Approximate values from a learned model for known or invented materials.

Task: estimate the ML-r2SCAN with HSE06 band edges result for RhGa on top of GaN(10$\bar{1}$0) (remark: this method failed a lab check).
Answer: Φ$_{Bn}$ 1.16 eV

Task: estimate the ML-r2SCAN+rVV10 result for cubic HfO$_2$(110) covered by Y$_2$Ti$_2$O$_7$(110), lattice match 2 (remark: this method failed a lab check).
Answer: work per unit area to separate the interface into two free surfaces 2.11 J/m^2

Q: What does ML-HSE06 give for Ba6DyAc(BO3)6 (Amm2) (remark: 4f levels left out)?
A: The estimated electronic band gap is 5.91 eV.

Q: What does ML-r²SCAN give for ErAs on top of ZnO(0001)?
A: The interface energy is -2.00 J/m^2.

Task: estimate the ML-r2SCAN+rVV10 result for amorphous Te$_{0.41}$P$_{0.38}$In$_{0.12}$Sb$_{0.09}$ (remark: a learned potential made the glass).
Answer: formation energy per atom (E$_{form}$) -0.02 eV/atom

Q: What does ML-r²SCAN give for Ca as a dilute alloying solute in bcc elemental antimony?
A: The heat of solution ΔH$_{sol}$ from the pure element is -1.57 eV.

Task: estimate the ML model of a dielectric-dependent hybrid + SOC result for β-Al1.5Ga0.5O3/β-Ga2O3 on β-Ga2O3(−201) (remark: this method failed a lab check).
Answer: CBO (β-Ga$_2$O$_3$ − β-Al$_{1.5}$Ga$_{0.5}$O$_3$) -1.22 eV

Q: What does ML-r2SCAN+rVV10 give for KRb4NaLi2O4 (Cm)?
A: The effective mass of holes is 8.8 m0.

Task: estimate the ML-r2SCAN+rVV10 with HSE06 band edges result for Sm on K's site in K3NbSe4 (Pnma) (remark: further charges may be stable; 4f levels left out).
Answer: E(1+/0) - E$_{VBM}$ 2.05 eV

Q: What does ML-r²SCAN give for Ho2ErMg3Ge3F3 (P32)?
A: The shear modulus G is 44.7 GPa.

Task: estimate the ML-r²SCAN result for Hf1 O6 Pd1 Ra2 (P2$_1$/c) (for T = 300 K).
Answer: lattice contribution to thermal conductivity in the isotopically pure limit 4.1 W/(m·K)

Q: What does ML-PBEsol give for Mg2 Sr1 (Pm)?
A: The bulk elastic modulus is 25.5 GPa.

Q: What does ML-r2SCAN+rVV10 give for MgSiN$_2$(100) covered by SrS(100) (remark: this method failed a lab check)?
A: The work per unit area to separate the interface into two free surfaces is 0.87 J/m^2.

Q: What does ML-r²SCAN give for a neutral Ni vacancy (VNi) in Ca1 Ni2 Sc2 (P4/mbm) (nickel-rich environment)?
A: The energy of formation is 0.77 eV.

Task: estimate the ML-r2SCAN+rVV10 result for 1L-HfSe$_2$ contacted by VTe$_2$.
Answer: unrelaxed interfacial cleavage energy 0.27 J/m^2

Task: estimate the ML-r²SCAN result for the iridium–indium anti-site defect pair in Bi4 In3 Ir2 Pt1 (P$\bar{3}$m1) (charge: 0).
Answer: close anti-site pair energy 2.27 eV